ZrIr3/Ga2AsSb(001) Schottky contact; ML-r2SCAN with HSE06 band edges (remark: this method failed a lab check); n-type Schottky barrier height 0.13 eV
NiGa/silicon(100) Schottky contact; ML-r2SCAN with HSE06 band edges (remark: this method failed a lab check); n-type Schottky barrier height 0.54 eV